Estimates for ideal, clean interfaces

| Formula | Functional | Remark | Ideal work of separation [J/m2] |
|---|---|---|---|
| rhombohedral perovskite LaCuO3 (01-12) grown on tetragonal NbAs (001) | ML-estimated r²SCAN+rVV10 | - | 6.7 |
| Ir(001) on B-ended TaB2(0001) (aluminium diboride structure) | ML-estimated r²SCAN+rVV10 | this method has passed no lab check, and failed one on pairs that react | 4.9 |
| Pm-3m ErMg(111) on Pm-3m YbPd(110) | ML-estimated r²SCAN+rVV10 | - | 2.3 |
| I4/mcm W5Si3(100) on I4/mmm Ca4Bi2O(001) | ML-estimated r²SCAN+rVV10 | this method failed a lab check: work of separation | 1.5 |
| tetragonal AlInP2 (001) [zincblende (100)] grown on tetragonal PrOBr (001) | ML-estimated r²SCAN+rVV10 | - | 0.4 |
| tetragonal Hf5Te4 (100) grown on B2 TmTl (110) | ML-estimated r²SCAN+rVV10 | - | 1.3 |
| V (110) on Nb2C (01−12) | ML-estimated r²SCAN+rVV10 | this method has passed no lab check, and failed one on pairs that react | 4.3 |
| Cmcm ScSi(111) on C2/m CuAl(11-2) | ML-estimated r²SCAN+rVV10 | - | 2.5 |
| tetragonal Mo2N (001) grown on rhombohedral NaNO3 (11-20) | ML-estimated r²SCAN+rVV10 | this method failed a lab check: work of separation | 1.2 |
| Pt(111) on Ni2B(112) (CuAl2 structure) | ML-estimated r²SCAN+rVV10 | this method has passed no lab check, and failed one on pairs that react | 4.1 |
| Pmc21 AlGaN2(010) [wurtzite (10-10)] on P3121 BeF2(10-10) | ML-estimated r²SCAN+rVV10 | - | 1.6 |
| cubic RuSe2 (100) grown on rhombohedral KSmS2 (10-14) | ML-estimated r²SCAN+rVV10 | - | 0.7 |
| full-Heusler Co2MnSn (110) grown on cubic GaAs (110) | ML-estimated r²SCAN+rVV10 | this method failed a lab check: work of separation | 1.9 |
| Fm-3m Pb(110) on Fd-3m CoCr2O4(100) | ML-estimated r²SCAN+rVV10 | this method failed a lab check: work of separation | 1.4 |
| rhombohedral Sr2NBr (10-11) grown on cubic Xe (111) | ML-estimated r²SCAN+rVV10 | - | 0.2 |
| tetragonal NbRu (110) grown on TiO2 (110) [P4_2/mnm] | ML-estimated r²SCAN+rVV10 | this method failed a lab check: work of separation | 2.7 |